# Surrogate-model predictions for materials that may not exist (not calculations)

MgRu7 (P-6m2), (Ru_Mg + Mg_Ru) defect complex, charge: 0 / ML-r²SCAN / formation energy of a pair of neighbouring anti-site defects 0.2 eV
SrTiN2 (001) (P4/nmm) covered by SrTiO3 (100) (Pm-3m), coincidence cell 2 / ML-r²SCAN+rVV10 with HSE06 band edges / valence band offset of SrTiO3 with respect to SrTiN2 -1.3 eV
CsTlTiSe3 (C2/m) / ML-GW (G0W0 from HSE06) / predicted electronic band gap 3.1 eV
N2OS2 (P-1), (010) surface / ML-r²SCAN+D4 / ionization potential 6.4 eV
Hf4Cr3Fe14Co3 (Amm2) / ML-r²SCAN / free-carrier plasma frequency 2.3 eV
1L-Bi2Se3 contacted by TiSe2 / ML-r²SCAN+rVV10 with HSE06 band edges (remark: this method failed a lab check) / Schottky barrier Φ_n 0.0 eV
SrAu2GeS4 (I222) / ML-HSE / high-frequency dielectric constant 6.0
YAg3Se3 (P-31m), (0001) surface / ML-r²SCAN+rVV10 / ionization potential 5.5 eV
CdBi2Te4 (R-3m) / ML-r²SCAN+rVV10 (remark: without LO-TO splitting) / maximum zone-center phonon frequency (no LO-TO splitting) 146 cm^-1
K2Na2NbI2Cl10 (P1) / ML-r²SCAN+rVV10 and HSE06 / high-frequency dielectric constant 3.2
PaHfNb2 (I4/mmm) / ML-r²SCAN / modulus of rigidity (G) 33 GPa
interface of In0.9375Ga0.0625As with In0.8125Al0.1875As0.6875P0.3125 grown on InP(001) / ML-HSE06+SOC (remark: this method failed a lab check) / valence band offset of In0.9375Ga0.0625As with respect to In0.8125Al0.1875As0.6875P0.3125 0.3 eV
Ca2YSc3Te4Se4 (C2/c), temperature: 300 / ML-r²SCAN / r2SCAN-BTE orientationally averaged lattice thermal conductivity at room temperature in the isotopically pure limit 2.9 W/m·K
Y10In17Cu26Au3 (I4/mmm) / ML-r²SCAN / free-carrier plasma frequency 3.6 eV
ScIrAl (R3m) / ML-r²SCAN / heat of formation -1.0 eV per atom
Pm-3m RuAl(100) on Fm-3m CdO(100) / ML-r²SCAN+rVV10 with HSE06 band edges (remark: this method failed a lab check) / Schottky barrier Φ_n -1.0 eV
SrAg6Sn6Au (P3) / ML-r²SCAN / free-carrier plasma frequency 3.9 eV
ordered Hg0.25Cd0.75O (I-42m), (102) surface / ML-r²SCAN / γ_surf 0.8 J m⁻²
AsS2 (C2) / ML-r²SCAN+rVV10 / r2SCAN-BTE orientationally averaged lattice thermal conductivity at room temperature in the isotopically pure limit 1.4 W/m·K
P-6m2 NbN(10-10) on C2/c MgGeO3(110) / ML-r²SCAN+rVV10 with HSE06 band edges (remark: this method failed a lab check) / Schottky barrier Φ_n 1.4 eV
glassy Zn0.59W0.24In0.17O1.57 / ML-r²SCAN+rVV10 (remark: a learned potential made the glass) / formation energy -1.9 eV per atom
amorphous Si15Ga6Sb6S73 / ML-HSE (remark: a learned potential made the glass) / predicted E_g excluding tail states 2.7 eV
Sr2Au9Co3 (C222), (101) surface / ML-r²SCAN+rVV10 / γ_surf 1.2 J m⁻²
CaIr2Ge2 (I4/mmm) / ML-r²SCAN / heat of formation -0.7 eV per atom
interface of In0.375Ga0.625As0.4375Sb0.5625 with In0.125Al0.125Ga0.75Sb grown on GaSb(110) / ML-HSE06+SOC (remark: this method failed a lab check) / conduction band offset of In0.125Al0.125Ga0.75Sb with respect to In0.375Ga0.625As0.4375Sb0.5625 0.6 eV
melt-quenched amorphous Mo0.87Ta0.08W0.05 / ML-r²SCAN (remark: a learned potential made the glass) / material density 10.9 g/cm³
C11H15N3O5 (P-1), (N_C + C_N) defect complex, charge: 0 / ML-r²SCAN / formation energy of a pair of neighbouring anti-site defects 0.4 eV
Sc2Si2S7 (C2), V_Si defect, at the chemical potential limit most favorable to the defect / ML-r²SCAN with HSE06 band edges (remark: further charges may be stable) / defect formation energy with E_F halfway between the VBM and CBM 2.1 eV
Cr3SbAs4O12 (P31) / ML-HSE / high-frequency dielectric constant 4.0
YZn3CuNi2Rh2 (Pmm2), (001) surface / ML-r²SCAN / γ_surf 1.6 J m⁻²
DyOF (R-3m), V_F defect / ML-r²SCAN with HSE06 band edges (remark: further charges may be stable; 4f levels left out) / ε(-1/0) − E_v 5.7 eV
SrCa2BiN3 (Cmm2), (110) surface / ML-r²SCAN / WF 3.1 eV